ML-r2SCAN+rVV10 predicts that I-42d AgGaS2(103) on Pmc21 InGaN2(100) [wurtzite (11-20)] has a shortest distance across of 1.88 Å.